ML estimates for known or invented materials (not calculations).

When SiO₂/HfO₂ (amorphous, oxide dipole layer with W/Sr = 75/25) is calculated with ML-r²SCAN (remark: a learned potential made the glass; this method failed a lab check; the HfO2 is largely crystalline), the threshold shift is -0.499 V.

We ran ML-r²SCAN on SiO₂/HfO₂ (amorphous, oxide dipole layer with Sc/Li = 50/50) (remark: a learned potential made the glass; this method failed a lab check; the HfO2 is largely crystalline) and found that its threshold shift is -0.585 V.

When amorphous SiO2/HfO2 with an oxide layer of 75% Po and 25% Sr is calculated with ML-r²SCAN (remark: a learned potential made the glass; this method failed a lab check; the HfO2 is largely crystalline), the threshold shift is -0.943 V.

We ran ML-r²SCAN on SiO₂/HfO₂ (amorphous, oxide dipole layer with Tb/Ho = 75/25) (remark: a learned potential made the glass; this method failed a lab check; the HfO2 is largely crystalline) and found that its threshold shift is -0.396 V.

When the amorphous SiO₂/HfO₂ interface with 10.9×10¹⁴ cations per cm² (50% B, 50% Nb) added as an oxide layer is calculated with ML-r²SCAN (remark: a learned potential made the glass; this method failed a lab check; the HfO2 is largely crystalline), the threshold shift is -0.192 V.

When SiO₂/HfO₂ (amorphous, oxide dipole layer with Pr/C = 75/25) is calculated with ML-r²SCAN (remark: a learned potential made the glass; this method failed a lab check; the HfO2 is largely crystalline), the threshold shift is -0.564 V.

When SiO₂/HfO₂ (amorphous, oxide dipole layer with Nb/W = 75/25) is calculated with ML-r²SCAN (remark: a learned potential made the glass; this method failed a lab check; the HfO2 is largely crystalline), the threshold shift is -0.226 V.

When SiO₂/HfO₂ (amorphous, oxide dipole layer with Tl/Te = 75/25) is calculated with ML-r²SCAN (remark: a learned potential made the glass; this method failed a lab check; the HfO2 is largely crystalline), the threshold shift is -1.114 V.

We ran ML-r²SCAN on amorphous SiO2/HfO2 with an oxide layer of 50% Be and 50% Ta (remark: a learned potential made the glass; this method failed a lab check; the HfO2 is largely crystalline) and found that its threshold shift is 0.017 V.

We ran ML-r²SCAN on amorphous SiO2/HfO2 with an oxide layer of 50% Ba and 50% Ra, at 3.6×10¹⁴ cations/cm² (remark: a learned potential made the glass; this method failed a lab check; the HfO2 is largely crystalline) and found that its threshold shift is -1.271 V.

When SiO₂/HfO₂ (amorphous, oxide dipole layer with Zr/U = 75/25) is calculated with ML-r²SCAN (remark: a learned potential made the glass; this method failed a lab check; the HfO2 is largely crystalline), the threshold shift is -0.145 V.

When amorphous SiO2/HfO2 with an oxide layer of 75% Y and 25% Ce is calculated with ML-r²SCAN (remark: a learned potential made the glass; this method failed a lab check; the HfO2 is largely crystalline), the threshold shift is -0.442 V.

We ran ML-r²SCAN on SiO₂/HfO₂ (amorphous, oxide dipole layer with Mo/Pr = 75/25) (remark: a learned potential made the glass; this method failed a lab check; the HfO2 is largely crystalline) and found that its threshold shift is -0.357 V.

We ran ML-r²SCAN on SiO₂/HfO₂ (amorphous, oxide dipole layer with Sr/U = 75/25) (remark: a learned potential made the glass; this method failed a lab check; the HfO2 is largely crystalline) and found that its threshold shift is -0.749 V.

We ran ML-r²SCAN on amorphous SiO2/HfO2 with an oxide layer of 50% La and 50% Ra (remark: a learned potential made the glass; this method failed a lab check; the HfO2 is largely crystalline) and found that its threshold shift is -0.917 V.

We ran ML-r²SCAN on SiO₂/HfO₂ (amorphous, oxide dipole layer with Te/Mo = 50/50) (remark: a learned potential made the glass; this method failed a lab check; the HfO2 is largely crystalline) and found that its threshold shift is -0.669 V.

When SiO₂/HfO₂ (amorphous, oxide dipole layer with Y/Tm = 75/25) is calculated with ML-r²SCAN (remark: a learned potential made the glass; this method failed a lab check; the HfO2 is largely crystalline), the threshold shift is -0.350 V.

We ran ML-r²SCAN on SiO₂/HfO₂ (amorphous, oxide dipole layer with Ta/La = 75/25) (remark: a learned potential made the glass; this method failed a lab check; the HfO2 is largely crystalline) and found that its threshold shift is -0.264 V.

When SiO₂/HfO₂ (amorphous, oxide dipole layer with Li/Mg = 75/25) is calculated with ML-r²SCAN (remark: a learned potential made the glass; this method failed a lab check; the HfO2 is largely crystalline), the threshold shift is -0.750 V.

We ran ML-r²SCAN on SiO₂/HfO₂ (amorphous, oxide dipole layer with Dy/Po = 75/25) (remark: a learned potential made the glass; this method failed a lab check; the HfO2 is largely crystalline) and found that its threshold shift is -0.684 V.

We ran ML-r²SCAN on a stack with In oxide between amorphous SiO₂ and amorphous HfO₂ at a coverage of 10.9×10¹⁴ cations/cm² (remark: a learned potential made the glass; this method failed a lab check; the HfO2 is largely crystalline) and found that its threshold shift is -0.168 V.

When the amorphous SiO₂/HfO₂ interface with 10.9×10¹⁴ cations per cm² (50% Nb, 50% Sc) added as an oxide layer is calculated with ML-r²SCAN (remark: a learned potential made the glass; this method failed a lab check; the HfO2 is largely crystalline), the threshold shift is -0.110 V.

We ran ML-r²SCAN on SiO₂/HfO₂ (amorphous, oxide dipole layer with In/Lu = 50/50) (remark: a learned potential made the glass; this method failed a lab check; the HfO2 is largely crystalline) and found that its threshold shift is -0.171 V.

We ran ML-r²SCAN on SiO₂/HfO₂ (amorphous, oxide dipole layer with Ga/Lu = 75/25) (remark: a learned potential made the glass; this method failed a lab check; the HfO2 is largely crystalline) and found that its threshold shift is 0.026 V.